# Values estimated by a neural network (not simulated directly)

amorphous B66Hf14Si12Ni8 oxide by ML-r²SCAN with HSE06's shift (remark: a learned potential made the glass; this method failed a lab check) => estimated Tauc gap 6.0 eV
LiO6PaU (space group P321) by ML-r2SCAN (remark: without LO-TO splitting) => top zone-centre optical mode 766 1/cm
AsSTl5 (space group R3m) by ML-r²SCAN+rVV10 => E_f -0.2 eV per atom
AsF7Sc (space group Imma) by ML-r2SCAN => hole effective mass 5 mₑ
Cd2N3Sr(0001) surface (space group P-3m1) by ML-r2SCAN => work function 3.9 eV
AsGaSi (space group Cmc21) by ML-r²SCAN+rVV10 => average lattice thermal conductivity κ_L at 300 K without isotope scattering (Boltzmann transport equation, r2SCAN) 37 W/m-K
Mo2TaTe6 (space group C2/m) by ML-r²SCAN+rVV10 => estimated E_g 0.0 eV
KSbO3/La0.5Bi0.5ScO3 interface on a (001) SrTiO3 substrate by an ML model of a dielectric-dependent hybrid+SOC (remark: this method failed a lab check) => conduction-band edge of La0.5Bi0.5ScO3 above that of KSbO3 3.6 eV
ThOS (space group P4/nmm) by ML-r2SCAN => E_f -3.4 eV per atom
AlIrMgZr (space group F-43m) by ML-r2SCAN => conduction-band effective mass 1.2 mₑ
glassy Si0.62Al0.23Ti0.15O1.279N0.404 by ML-HSE06 (remark: a learned potential made the glass) => estimated band gap including tail states 3.3 eV
Gd3Si5 on Ge(001) by ML-r²SCAN with HSE06 band edges (remark: this method failed a lab check; 4f levels left out) => electron injection barrier 0.3 eV